Machine-learning estimates, not calculations

formula	space group	system	theory	result
wurtzite GaN	P63mc	Cd on Ga's site next to Cl on N's site	ML-predicted HSE06	binding energy (positive if they attract) (between neutral defects) 3.79 eV
baddeleyite (zirconium dioxide)	-	In-Ta pair (In_Zr–Ta_Zr)	ML-HSE06	binding energy (positive if they attract) (Fermi level at the conduction band's bottom) 0.06 eV
α-quartz silicon dioxide	-	Ga-Cu pair (Ga_O–Cu_i)	ML-HSE06	binding energy (positive if they attract) (Ga_O(+1) + Cu_i(+1) → Ga_O–Cu_i(+2)) -0.03 eV
cubic boron nitride	-	C-Ge pair (C_B–Ge_B)	ML-predicted HSE06	binding energy (positive if they attract) (C_B(-1) + Ge_B(-1) → C_B–Ge_B(-2)) 1.23 eV
diamond cubic silicon	-	Cl-Sn pair (Cl_Si–Sn_Si)	surrogate HSE06	binding energy (positive if they attract) (Cl_Si(0) + Sn_Si(0) → Cl_Si–Sn_Si(0)) 0.49 eV
β-silicon carbide	-	Fe-Na pair (Fe_C–Na_i)	ML-HSE06	binding energy (positive if they attract) (Fe_C(+2) + Na_i(+1) → Fe_C–Na_i(+3)) -0.54 eV
monoclinic hafnia	-	As-N pair (As_O–N_O)	ML-HSE06	binding energy (positive if they attract) (Fermi level at the host's own trapped hole's level) -3.32 eV
theta-aluminum oxide	-	Cu-Ge pair (Cu_Al–Ge_Al)	ML-predicted HSE06	binding energy (positive if they attract) (Cu_Al(-1) + Ge_Al(+1) → Cu_Al–Ge_Al(0)) 0.62 eV
wurtzite aluminum nitride	P63mc	H-Ni pair (H_i–Ni_i)	ML-HSE06	binding energy (positive if they attract) (between neutral defects) 1.52 eV
HfZrO4 (HZO)	Pc	Li-vacancy pair (Li_Zr–V_Zr), an ordered alloy	ML-estimated HSE06	binding energy (positive if they attract) (Li_Zr(-3) + v_Zr(0) → Li_Zr–v_Zr(-3)) 1.15 eV
diamond (carbon)	-	As-Cr pair (As_C–Cr_i)	ML-predicted HSE06	binding energy (positive if they attract) (As_C(+1) + Cr_i(+1) → As_C–Cr_i(+2)) -0.63 eV
cubic indium(III) oxide	-	Mg-P pair (Mg_In–P_In)	ML-estimated HSE06	binding energy (positive if they attract) (Mg_In(-1) + P_In(+2) → Mg_In–P_In(+1)) 1 eV
wurtzite ZnO	P63mc	P on O's site next to interstitial Cr	ML-estimated HSE06	binding energy (positive if they attract) (P_O(+1) + Cr_i(+2) → P_O–Cr_i(+3)) 0.7 eV
tungstenite (tungsten disulphide)	P63/mmc	Zr-Fe pair (Zr_W–Fe_i)	ML-estimated HSE06	binding energy (positive if they attract) (Zr_W(-2) + Fe_i(+1) → Zr_W–Fe_i(-1)) 1.24 eV
zinc-blende gallium(III) arsenide	F-43m	B-Ni pair (B_Ga–Ni_i)	surrogate HSE06	binding energy (positive if they attract) (Fermi level at mid-gap) 0.17 eV
CuAu-I ordered InGaAs2	P-4m2	Al-Lu pair (Al_Ga–Lu_Ga), an ordered alloy	estimated HSE06	binding energy (positive if they attract) (between neutral defects) -0.01 eV
β-gallium(III) oxide	-	B-Li pair (B_Ga–Li_Ga)	surrogate HSE06	binding energy (positive if they attract) (between neutral defects) 0.6 eV
2H-molybdenum disulphide	-	vacancy-Li pair (V_S–Li_i)	surrogate HSE06	binding energy (positive if they attract) (Fermi level at the valence band's top) 0.27 eV